# Learned estimates of DFT results for possibly hypothetical materials

ML-DD-RSH-CAM gives an Al_Ge center in GeS₂ (germanium(IV) sulfide) [Fdd2, orthorhombic] (remark: further charges may be stable) an acceptor ionization energy (-1/0) of 1.24 eV.
ML-hybrid DFT (HSE06) gives a Mg_In center in strontium indium selenide (SrIn₂Se₄) [Fddd, orthorhombic] (remark: further charges may be stable) an acceptor ionization energy (-1/0) of 0.36 eV.